Compound	Method	Remark	Separation work [J/m²]
RuAl(110) on MgF2(110) (rutile structure)	ML-r2SCAN+rVV10	this method failed a lab check	0.58
K(110) on CaO(001) (rock salt structure)	ML-r2SCAN+rVV10	this method failed a lab check	0.19
Sn (100) on top of Mo₂C (101)	ML-r2SCAN+rVV10	this method failed a lab check	2.52
Ga (010) on top of LaInO₃ (001)	ML-r2SCAN+rVV10	this method failed a lab check	1.43
TiN(001) on InTaO4(−111) (wolframite structure)	ML-r2SCAN+rVV10	this method failed a lab check	1.62
Ru (0001) on top of Ta-terminated Ta₂N (101̄1)	ML-r2SCAN+rVV10	this method failed a lab check	5.32
Y (0001) on top of PtSi (111)	ML-r2SCAN+rVV10	this method failed a lab check	3.63
Au (111) on top of Sn-terminated Zr₂SnC (0001)	ML-r2SCAN+rVV10	this method failed a lab check	2.24
Mo (110) on top of YF₃ (010)	ML-r2SCAN+rVV10	this method failed a lab check	0.61
CuPd (110) on top of N-terminated Ti₃AlN (001)	ML-r2SCAN+rVV10	this method failed a lab check	3.39
Cd (0001) on top of IrO₂ (100)	ML-r2SCAN+rVV10	this method failed a lab check	1.94
Mo (110) on top of ZnF₂ (110)	ML-r2SCAN+rVV10	this method failed a lab check	1.15
In (101) on top of HfGeO₄ (112)	ML-r2SCAN+rVV10	this method failed a lab check	1.27
Na (110) on top of bixbyite-structured In₂O₃ (110)	ML-r2SCAN+rVV10	this method failed a lab check	1.56
Tl(0001) on ZnTiO3(10−14) (ilmenite structure)	ML-r2SCAN+rVV10	this method failed a lab check	0.52
Na (110) on top of Ni₂Si (101)	ML-r2SCAN+rVV10	this method failed a lab check	1.55
TiAl (101) on top of MoO₂ (1̄01)	ML-r2SCAN+rVV10	this method failed a lab check	3.08
Tl (0001) on top of CaWO₄ (001)	ML-r2SCAN+rVV10	this method failed a lab check	0.33
V (110) on top of BaF₂ (111)	ML-r2SCAN+rVV10	this method failed a lab check	0.77
Os (0001) on top of BaF₂ (110)	ML-r2SCAN+rVV10	this method failed a lab check	0.46
Ga (010) on top of W-terminated W₂B (001)	ML-r2SCAN+rVV10	this method failed a lab check	3.66
Re (0001) on top of KCl (110)	ML-r2SCAN+rVV10	this method failed a lab check	0.52
Sr (001) on top of TiC (110)	ML-r2SCAN+rVV10	this method failed a lab check	2.24
Cu (001) on top of anatase-structured TiO₂ (101)	ML-r2SCAN+rVV10	this method failed a lab check	0.95